Estimates from a network trained on simulations for real and hypothetical materials (not first-principles results):

We ran ML-HSE06 on the (10-1) face of monoclinic Ba2Se4Si (space group P2_1/m) (from the bulk band edges) and found that its ionization potential (IP) is 4.7 eV.

We ran ML-r2SCAN on the (100) face of cubic ZnGa2O4 (zinc gallium oxide) (space group Fd-3m) (from the bulk band edges) and found that its ionization potential (IP) is 6.9 eV.

When the (111) face of cubic calcium yttrium oxide CaY2O4 (space group Fd-3m) (from the bulk band edges) is calculated with ML-r2SCAN, the ionization potential (IP) is 3.4 eV.

When the (001) surface of C16H8BrClF3NO (space group P-1) (from the bulk band edges) is calculated with ML-r²SCAN+rVV10, the ionization potential (IP) is 5.7 eV.

When the (110) face of monoclinic CuC4OVH7Cl (space group C2/m) (from the bulk band edges) is calculated with ML-HSE06, the ionization potential (IP) is 6.1 eV.

When the (001) face of orthorhombic calcium tantalum nitride Ca2TaN3 (space group Cmce) (from the bulk band edges) is calculated with ML-r2SCAN, the ionization potential (IP) is 4.8 eV.

When the (110) face of tetragonal Al2S2Te (space group I4_1md) (from the bulk band edges) is calculated with ML-HSE06, the ionization potential (IP) is 6.1 eV.

We ran ML-HSE06 on the (10-1) face of triclinic CeCl24Na3Sb2Sn6 (space group P1) (from the bulk band edges) and found that its ionization potential (IP) is 6.3 eV.

We ran ML-HSE06 on the (10-11) face of rhombohedral cesium zinc hydride CsZnH3 (space group R-3m) (from the bulk band edges) and found that its ionization potential (IP) is 4.8 eV.

We ran ML-r²SCAN+rVV10 on the (110) face of monoclinic cesium thallium chloride CsTlCl4 (space group C2/c) (from the bulk band edges) and found that its ionization potential (IP) is 7.2 eV.

When the (100) surface of CsZnF3 (space group Pm-3m) (from the bulk band edges) is calculated with ML-HSE06, the ionization potential (IP) is 7.4 eV.

When the (0001) face of trigonal Be2MgO21P6Sr3 (space group P3m1) (from the bulk band edges) is calculated with ML-r²SCAN+U, the ionization potential (IP) is 5.9 eV.

We ran ML-HSE06 on the (130) face of tetragonal lithium thorium fluoride LiThF5 (space group I4_1/a) (from the bulk band edges) and found that its ionization potential (IP) is 10.7 eV.

We ran ML-r²SCAN+rVV10 on the (02-21) surface of As2Se2S (space group R-3m) (from the bulk band edges) and found that its ionization potential (IP) is 5.2 eV.

We ran ML-r2SCAN on the (101) face of tetragonal SmSbO4 (samarium orthoantimonate) (space group I4_1/amd) (from the bulk band edges) (remark: 4f levels left out) and found that its ionization potential (IP) is 6.1 eV.

When the (110) face of triclinic calcium vanadium oxide CaVO3 (space group P-1) (from the bulk band edges) is calculated with ML-HSE06, the ionization potential (IP) is 5.1 eV.